Estimated by a model fitted to DFT

α-SnO, first-neighbour pair formed by Y on the Sn sublattice and Ta occupying one Sn site by ML-estimated HSE06 -> energy lowering upon pairing, Ta_Sn(+1) + Y_Sn(+1) → Ta_Sn–Y_Sn(+2) -0.16 eV
fluorite CaF2, Ta dopant on a Ca site adjacent to a vanadium interstitial defect by ML-predicted HSE06 (remark: shallow levels aren't counted) -> transition level above valence band (-1/-2) 8.69 eV
zircon, ZrSiO4, interstitial Pt in charge state 0 by ML-estimated r2SCAN -> diffusion barrier 0.61 eV
monoclinic HfO2, nearest-neighbour configuration of Nb at a site normally held by Hf and a single Mn atom replacing Hf by ML-HSE06 -> equilibrium binding energy at the conduction band's bottom -0.47 eV
Hf0.5Zr0.5O2 in hafnia's polar orthorhombic form, with Hf and Zr in alternate (001) planes, lithium on the hafnium site paired with an extra, interstitial cobalt atom by ML-predicted HSE06 -> binding energy of the pair in charge state +2 2.52 eV
crystalline InGaZnO4, with Ga and Zn ordered in rows, complex of Ti at a Ga site and a Fe atom at an interstitial site by estimated HSE06 -> fixed-charge binding energy for Ti_Ga(+1) + Fe_i(+3) → Ti_Ga–Fe_i(+4) -1.06 eV
β-Si3N4, nearest-neighbour configuration of a single Ca atom replacing Si and Re occupying one Si site by surrogate HSE06 -> binding energy, neutral complex from neutral partners 3.45 eV
rhombohedral LaAlO3, interstitial Co atoms in charge state +3 by surrogate HSE06 -> migration energy 2.6 eV
α-Al2O3 [R-3c], As substituting for Al as a nearest neighbour of substitutional F on the O site by ML-estimated HSE06 -> energy lowering upon pairing, As_Al(-3) + F_O(-1) → As_Al–F_O(-4) 2.64 eV
Cu2O, Cr on interstitial sites in charge state +1, cuprite by ML-estimated r2SCAN -> kinetic barrier to long-range diffusion 0.59 eV
HfSiO4 [I41/amd], Mn_int [+3], zircon-type by surrogate r2SCAN -> migration energy 0.64 eV
zinc-blende InP [F-43m], substitutional Ga on the In sublattice beside an As atom occupying an In site by estimated HSE06 (remark: shallow levels aren't counted) -> charge transition level (+2/+1) below the conduction band minimum 0.74 eV